Surrogate-model predictions

{"formula": "rutile SnO2", "case": "Ca–As complex (Ca_Sn–As_O)", "xc": "ML-estimated HSE06", "pair binding energy (As_O^{0} + Ca_Sn^{2-} ⇌ (As_O-Ca_Sn)^{2-}, energy cost of separating the pair) [eV]": 0.38}
{"formula": "wurtzite ZnO", "case": "Fe_i diffusion, q=+3", "xc": "ML-predicted HSE06", "migration barrier [eV]": 0.95}
{"formula": "low quartz (SiO2)", "case": "Nb–C complex (Nb_Si–C_Si)", "xc": "ML-HSE06", "pair binding energy (neutral pair from neutral constituents, energy cost of separating the pair) [eV]": 0.98}
{"formula": "ordered Hf0.5Zr0.5O2", "sg": "Pc, monoclinic", "case": "Ta–Sc complex (Ta_Hf–Sc_Zr), atomically ordered alloy", "xc": "estimated HSE06", "remark": "shallow levels aren't counted", "transition level ε(+/0) measured from the VBM [eV]": 0.56}
{"formula": "cubic BAs", "sg": "No. 216", "case": "substitutional zinc impurity at the boron site neighboring a substitutional potassium impurity at the boron site", "xc": "estimated HSE06", "pair binding energy (neutral pair from neutral constituents, energy cost of separating the pair) [eV]": 0.61}
{"formula": "hexagonal La2O3", "sg": "P-3m1", "case": "Ge on La's site next to interstitial Co", "xc": "estimated HSE06", "pair binding energy (Ge_La^{-} + Co_i^{0} ⇌ (Ge_La-Co_i)^{-}, energy cost of separating the pair) [eV]": 0.92}
{"formula": "β-Ga2O3", "sg": "C2/m", "case": "Mo on Ga's site next to a vacancy of Ga", "xc": "ML-predicted HSE06", "remark": "shallow levels aren't counted", "transition level ε(2+/+) measured from the VBM [eV]": 0.95}
{"formula": "ordered zincblende In0.5Ga0.5As", "case": "F_i diffusion, q=+1", "xc": "ML-estimated r2SCAN", "migration barrier [eV]": 0.94}
{"formula": "zinc-blende GaAs", "sg": "F-43m", "case": "Al on Ga's site next to Zr on Ga's site", "xc": "estimated HSE06", "pair binding energy (EF at midgap, energy cost of separating the pair) [eV]": -0.01}
{"formula": "fcc Ir", "case": "vacancy-assisted diffusion of substitutional Zn on Ir sites", "xc": "surrogate r2SCAN", "migration barrier [eV]": 2.37}
{"formula": "h-BN", "case": "vacancy–Ta complex (Va_N–Ta_B)", "xc": "ML-predicted HSE06", "pair binding energy (neutral pair from neutral constituents, energy cost of separating the pair) [eV]": 4.62}
{"formula": "θ-Al2O3", "sg": "C2/m, monoclinic", "case": "Zn–Mo complex (Zn_Al–Mo_Al)", "xc": "ML-predicted HSE06", "pair binding energy (Mo_Al^{2+} + Zn_Al^{-} ⇌ (Mo_Al-Zn_Al)^{+}, energy cost of separating the pair) [eV]": 1.11}
{"formula": "diamond-cubic Si", "case": "Be_i diffusion, q=0", "xc": "surrogate HSE06", "migration barrier [eV]": 0.64}
{"formula": "zinc-blende SiGe", "sg": "F-43m", "case": "Ga on Si's site next to interstitial Co, an ordered alloy", "xc": "ML-estimated HSE06", "pair binding energy (EF at the CBM, energy cost of separating the pair) [eV]": 0.34}
{"formula": "rhombohedral LaAlO3", "sg": "R-3c", "case": "Cd on La's site next to In on La's site", "xc": "ML-HSE06", "remark": "shallow levels aren't counted", "transition level ε(+/0) measured from the VBM [eV]": 0.41}
{"formula": "cubic GaP", "case": "C–Si complex (C_i–Si_Ga)", "xc": "ML-predicted HSE06", "pair binding energy (EF at the VBM, energy cost of separating the pair) [eV]": -0.15}